Machine-learned estimates follow: all values approximate what the named method would give, and none is a calculation or measurement. Some random noise has been added.

Going by surrogate r²SCAN, the dopant segregation energy (positive if the dopant prefers the semiconductor interior to every interface site) for a substitutional B atom at the interface between V3Pd (relaxed from COD 1523039) and Si(111) (remark: an idealized interface) should be about -0.3 eV.
The value we adopt for the surrogate HSE06 neutral-pair binding energy of the Ru_Te substitutional defect and vanadium at a site normally held by Te on neighbouring sites in 1L-MoTe2 is about 1.1 eV.
Estimated complex binding energy for neutral defects (> 0 is attractive) for a complex of a substitutional strontium impurity at the silicon site and a substitutional nickel impurity at the germanium site in zincblende Si$_{0.5}$Ge$_{0.5}$ (No. 216, ordered alloy) (surrogate HSE06): 1.9 eV.
The table lists the surrogate r2SCAN+rVV10 relaxed separation energy per unit area for Zn(0001) on HfSi(111) with B at 9.3 atoms per nm² where the two meet (remark: this method has passed no lab check, and failed one on pairs that react) as about 1.8 J/m^2.
With surrogate r²SCAN, the segregation energy (final minus initial energy as the dopant leaves the semiconductor interior for the best interface site) for Sn at a site normally held by Si at the buried interface of Hf3Ge2-covered Si(100) (remark: an idealized interface) is -0.5 eV.
The binding energy (positive if they attract) (between neutral defects) for a Zr interstitial defect complexed with a Li dopant on a B site in h-boron nitride (P63/mmc), according to surrogate HSE06, is 7.7 eV.
This section concerns Pd(001) on C-terminated WC(0001) with 5.7e14 Cl atoms per square centimetre between them (remark: not checked against measurements), whose relaxed separation energy per unit area in surrogate r²SCAN is about 1.34 J/m^2.
For a system consisting of the Sb_Ga–Ta_i complex in GaP, the surrogate HSE06 binding energy E_b (isolated defects minus complex) for neutral pair from neutral constituents is about 0.50 eV.
